These calculated values have been blurred a little, so none is exact

wurtzite GaN (P63mc, no. 186), Be_i–P_N center / approximate HSE06 (remark: the host may rearrange around P_N–Be_i(0)) / Eb (energy cost of separating the pair) for P_N⁰ + Be_i²⁺ + 2 e⁻ -> (P_N-Be_i)⁰: 0.34 eV
ferroelectric orthorhombic HfO2, Zr_Hf–Sc_Hf center / approximate HSE06 / (+/0) level relative to the valence band maximum: 0.49 eV
Si (Fd-3m), N migration by the vacancy mechanism, diamond-cubic, on Si's site, paired with a vacancy of Si, charge 0, unpaired electrons: 1 / approximate r2SCAN (remark: The program warned of excitonic_instability at the lowest form or on the highest hop, so an electronic state may not be the lowest) / barrier to long-range migration in three dimensions: 2.56 eV
HfZrO4 (Pc, no. 7), W_Hf–N_O center, an ordered alloy / approximate HSE06 (remark: a level of N_O–W_Hf may be missing) / (0/-) level's depth below the conduction band minimum: 1.46 eV
4H-SiC, interstitial F complexed with a vanadium dopant on a Si site / approximate HSE06 / Eb (energy cost of separating the pair) for vanadium_Si⁰ + F_i⁺ -> (vanadium_Si-F_i)⁺: 1.45 eV
monoclinic ZrO2, Fe diffusing interstitially, q = 0, unpaired electrons: 2 / approximate r2SCAN / E_mig within the (1 0 0) plane: 2.17 eV